Formula & Space group & Functional & Predicted VBM–CBM gap [eV] \\
\hline
K$_2$GeTe$_3$O$_{12}$ & R$\bar{3}$m & ML-DFT-HSE06 & 2.74 \\